La2Hf6V9Mo3Rh (space group R-3m)
functional: ML-r²SCAN
volume-specific absorption cross-section σ_abs/V of a small sphere in H₂O (400–700 nm): 11 μm²/μm³

ordered Zr₈.₅Ti₀.₅GaCo₃Cu (space group Pm3̄)
functional: ML-r²SCAN
volume-specific absorption cross-section σ_abs/V of a small sphere in H₂O (400–700 nm): 13 μm²/μm³

HfIn (space group P6₃/mmc)
functional: ML-r²SCAN
volume-specific absorption cross-section σ_abs/V of a small sphere in H₂O (400–700 nm): 13 μm²/μm³

Ba2Ni4Ga3Sn (space group P-4m2)
functional: ML-r²SCAN
volume-specific absorption cross-section σ_abs/V of a small sphere in H₂O (400–700 nm): 26 μm²/μm³

ScZn₂In₂ (space group P4/nmm)
functional: ML-r²SCAN
volume-specific absorption cross-section σ_abs/V of a small sphere in H₂O (400–700 nm): 10 μm²/μm³

Y₂PtGa₃ (space group Fmmm)
functional: ML-r²SCAN
volume-specific absorption cross-section σ_abs/V of a small sphere in H₂O (400–700 nm): 19 μm²/μm³

Ni6AgRh (space group P4/mmm)
functional: ML-r²SCAN
volume-specific absorption cross-section σ_abs/V of a small sphere in H₂O (400–700 nm): 14 μm²/μm³

LaPtPdMg₂ (space group P4/nmm)
functional: ML-r²SCAN
volume-specific absorption cross-section σ_abs/V of a small sphere in H₂O (400–700 nm): 24 μm²/μm³